Q: What does ML-r2SCAN+rVV10 give for MgGaAlS2O2 [P1]?
A: The vibrational free energy (298 K) is 35 meV/atom.

Task: estimate the ML-r2SCAN meta-GGA result for AgIn5S8 [Pmma].
Answer: vibrational free energy (298 K) -20 meV/atom

Q: What does ML-r2SCAN meta-GGA give for CuNi4Pt2Au8 [P2]?
A: The vibrational free energy (298 K) is -47 meV/atom.

Q: What does ML-r2SCAN meta-GGA give for AgCu2TaS4 [P-42m]?
A: The vibrational free energy (298 K) is -17 meV/atom.

Task: estimate the ML-r2SCAN+U result for BaCoBiO6 [P1].
Answer: vibrational free energy (298 K) 28 meV/atom

Task: estimate the ML-r2SCAN meta-GGA result for Mg2Ti3Pb4O13 [C2].
Answer: vibrational free energy (298 K) 23 meV/atom

Q: What does ML-r2SCAN+rVV10 give for Mg2SrHg2Te5 [Cm]?
A: The vibrational free energy (298 K) is -67 meV/atom.

Task: estimate the ML-r2SCAN+rVV10 result for CsH (cesium hydride) [Fm-3m].
Answer: vibrational free energy (298 K) -12 meV/atom

Task: estimate the ML-r2SCAN meta-GGA result for AgSbZrS4 [Imma].
Answer: vibrational free energy (298 K) -26 meV/atom

Q: What does ML-r2SCAN meta-GGA give for CuP2 (copper diphosphide) [Pa-3]?
A: The vibrational free energy (298 K) is 9 meV/atom.

Task: estimate the ML-r2SCAN meta-GGA result for garnet-type Ca3Fe2Ge3O12.
Answer: vibrational free energy (298 K) 47 meV/atom

Task: estimate the ML-r2SCAN meta-GGA result for ScPt [Pnma].
Answer: vibrational free energy (298 K) -37 meV/atom

Q: What does ML-r2SCAN meta-GGA give for RbZn(SeO4)F [P21/c]?
A: The vibrational free energy (298 K) is 18 meV/atom.

Q: What does ML-r2SCAN+U give for NaCo2FeF8 [Cmmm]?
A: The vibrational free energy (298 K) is 14 meV/atom.

Q: What does ML-r2SCAN+U give for W2Mn(TeO4)2 [P21/c]?
A: The vibrational free energy (298 K) is 28 meV/atom.

Task: estimate the ML-r2SCAN meta-GGA result for YSb3Se6 [P21/c].
Answer: vibrational free energy (298 K) -52 meV/atom